## K4Ca3Ce3FeCl21 (P4/m)
ML-r²SCAN+U shifted to the HSE06 gap results
V$_d$: 49.8

## Ca$_2$MnSb$_2$O$_6$ (C2/m, No. 12)
ML-r²SCAN+U shifted to the HSE06 gap results
V$_d$: 11.5

## neodymium zirconate (Nd$_2$Zr$_2$O$_7$) (Fd$\bar{3}$m, No. 227)
ML-r²SCAN+rVV10 shifted to the HSE06 gap results
V$_d$: 39.2

## MoSr$_3$N$_4$ (Pmn2$_1$, No. 31)
ML-r²SCAN shifted to the HSE06 gap results
V$_d$: 12.6

## CaNa$_3$Rb$_3$Br$_8$ (R$\bar{3}$m, No. 166)
ML-r²SCAN+rVV10 shifted to the HSE06 gap results
V$_d$: 37.2

## MnTi$_2$Li$_4$N$_2$O$_{12}$ (Pbca, No. 61)
ML-r²SCAN+U shifted to the HSE06 gap results
V$_d$: 22.1

## AsPPbO$_6$ (P$\bar{1}$, No. 2)
ML-r²SCAN shifted to the HSE06 gap results
V$_d$: 38.8

## LiRbTe (P4/nmm, No. 129)
ML-r²SCAN shifted to the HSE06 gap results
V$_d$: 11.7

## Al$_4$ScGdSr$_6$O$_{15}$ (C2, No. 5)
ML-r²SCAN shifted to the HSE06 gap results
V$_d$: 52.3

## Co$_2$H$_{20}$Se$_{24}$NCl$_3$O$_{12}$ (C2/c, No. 15)
ML-r²SCAN+rVV10 shifted to the HSE06 gap results
V$_d$: 10.2

## Na2Ca3Ge6O16 (P-1)
ML-r²SCAN shifted to the HSE06 gap results
V$_d$: 49.3

## In$_2$Si$_3$O$_9$ (P6$_3$/m, No. 176)
ML-r²SCAN shifted to the HSE06 gap results
V$_d$: 62.1

## GeC (P63mc)
ML-r²SCAN+rVV10 with independent particles and HSE06's gap results
V$_d$: 21.8

## K$_3$P$_{19}$H$_{12}$N$_2$O$_{12}$ (Imm2, No. 44)
ML-r²SCAN+rVV10 shifted to the HSE06 gap results
V$_d$: 19.0

## N$_{25}$Ag$_{20}$Cl$_4$O$_8$S$_4$P (I$\bar{4}$, No. 82)
ML-r²SCAN+rVV10 shifted to the HSE06 gap results
V$_d$: 12.2

## tantalum oxytrifluoride (TaOF$_3$) (Aem2, No. 39)
ML-r²SCAN+rVV10 shifted to the HSE06 gap results
V$_d$: 36.1